Estimates for ideal, clean interfaces

| crystal | functional | remark | result |
|---|---|---|---|
| R-3c Ti2O3(0001) on Fd-3m Pd13Te3(111) | ML-predicted r2SCAN+rVV10 | - | ideal work of separation (W_sep) 2.51 J/m2 |
| Pnma Ni3B(010) on Pm-3m Ni3Si(111) | ML-predicted r2SCAN+rVV10 | - | ideal work of separation (W_sep) 4.88 J/m2 |
| δ-Ni₂Si(001) on top of rhombohedral SbI₃(101̄1) | ML-predicted r2SCAN+rVV10 | this method failed a lab check: work of separation | ideal work of separation (W_sep) 1.26 J/m2 |
| zircon-type YVO₄(100) on top of trigonal Ge₂As₂Te₅(0001) | ML-predicted r2SCAN+rVV10 | - | ideal work of separation (W_sep) 0.34 J/m2 |
| fcc Cu(110) on top of fcc Ni(111) | ML-predicted r2SCAN+rVV10 | - | ideal work of separation (W_sep) 3.38 J/m2 |
| cubic ZrMo₂(110) on top of hexagonal Nb₂AlC(0001) | ML-predicted r2SCAN+rVV10 | - | ideal work of separation (W_sep) 4.54 J/m2 |
| cubic Ir(100) on top of fluorite CaF₂(111) | ML-predicted r2SCAN+rVV10 | this method failed a lab check: work of separation | ideal work of separation (W_sep) 0.51 J/m2 |
| bcc Ta(100) on top of orthorhombic FeAl₆(111) | ML-predicted r2SCAN+rVV10 | - | ideal work of separation (W_sep) 3.99 J/m2 |
| hexagonal Ti₂AlC(0001) on top of orthorhombic SrH₂(011) | ML-predicted r2SCAN+rVV10 | this method failed a lab check: work of separation | ideal work of separation (W_sep) 1.97 J/m2 |
| Pm-3m SrMg(111) on Pm-3m HoHg(111) | ML-predicted r2SCAN+rVV10 | - | ideal work of separation (W_sep) 1.86 J/m2 |
| cubic ZnS(100) on top of tetragonal LaCuOS(102) | ML-predicted r2SCAN+rVV10 | - | ideal work of separation (W_sep) 0.95 J/m2 |
| P213 PtAl(110) on Im-3m W(110) | ML-predicted r2SCAN+rVV10 | - | ideal work of separation (W_sep) 4.05 J/m2 |
| P63/mmc Co(0001) on P21/c ZrO2(110) | ML-predicted r2SCAN+rVV10 | this method failed a lab check: work of separation | ideal work of separation (W_sep) 1.28 J/m2 |
| orthorhombic PtSi(011) on top of tetragonal HfH₂(101) | ML-predicted r2SCAN+rVV10 | - | ideal work of separation (W_sep) 2.52 J/m2 |
| Pm-3n Nb3Sn(111) on R-3m Sb(0001) | ML-predicted r2SCAN+rVV10 | - | ideal work of separation (W_sep) 2.2 J/m2 |
| fcc Ni(110) on top of tetragonal CaMoO₄(112) | ML-predicted r2SCAN+rVV10 | this method failed a lab check: work of separation | ideal work of separation (W_sep) 1.29 J/m2 |
| B₂₇-TiB(001) on top of D0a TaNi₃(010) | ML-predicted r2SCAN+rVV10 | - | ideal work of separation (W_sep) 5.64 J/m2 |
| cubic LaH₂(111) on top of hexagonal NbAu₂(112̄0) | ML-predicted r2SCAN+rVV10 | - | ideal work of separation (W_sep) 2.47 J/m2 |
| P6/mmm NbB2(0001) on I-42d AgInSe2(103) | ML-predicted r2SCAN+rVV10 | this method failed a lab check: work of separation | ideal work of separation (W_sep) 3.02 J/m2 |
| rhombohedral CaPdF₆(011̄2) on top of antifluorite Li₂O(111) | ML-predicted r2SCAN+rVV10 | - | ideal work of separation (W_sep) 0.89 J/m2 |
| cubic SrHg(100) on top of fcc Pt(111) | ML-predicted r2SCAN+rVV10 | - | ideal work of separation (W_sep) 3.27 J/m2 |
| Mo(110)/SrF₂(110) | ML-predicted r2SCAN+rVV10 | this method failed a lab check: a work of adhesion's change between two substrates | separation work 0.47 J/m2 |
| P6422 TaSi2(10-10) on R-3m RbHoSe2(10-14) | ML-predicted r2SCAN+rVV10 | this method failed a lab check: work of separation | ideal work of separation (W_sep) 1.21 J/m2 |
| antifluorite Rh₂P(100) on top of C15 HfMo₂(111) | ML-predicted r2SCAN+rVV10 | - | ideal work of separation (W_sep) 5.87 J/m2 |
| orthorhombic NiGe(011) on top of orthorhombic AlInN₂(010) [wurtzite (10-10)] | ML-predicted r2SCAN+rVV10 | this method failed a lab check: work of separation | ideal work of separation (W_sep) 2.67 J/m2 |
| trigonal SrMg₂Sb₂(101̄1) on top of tetragonal TeO₂(101) | ML-predicted r2SCAN+rVV10 | - | ideal work of separation (W_sep) 0.91 J/m2 |
| A15 Cr₃Si(100) on top of cubic VN(100) | ML-predicted r2SCAN+rVV10 | - | ideal work of separation (W_sep) 2.91 J/m2 |
| tetragonal TaTe₄(100) on top of tetragonal BaS₃(001) | ML-predicted r2SCAN+rVV10 | this method failed a lab check: work of separation | ideal work of separation (W_sep) 0.33 J/m2 |
| hexagonal TaB₂(0001) on top of NiAs-type RhTe(101̄0) | ML-predicted r2SCAN+rVV10 | - | ideal work of separation (W_sep) 3.57 J/m2 |
| hexagonal TiB₂(0001) on top of tetragonal Ta₄N₅(100) | ML-predicted r2SCAN+rVV10 | - | ideal work of separation (W_sep) 4.48 J/m2 |
| Al(111)/LaInO₃(010) | ML-predicted r2SCAN+rVV10 | this method failed a lab check: a work of adhesion's change between two substrates | separation work 2.74 J/m2 |
| cubic MgAg(100) on top of chalcopyrite CuInTe₂(001) | ML-predicted r2SCAN+rVV10 | this method failed a lab check: work of separation | ideal work of separation (W_sep) 1.36 J/m2 |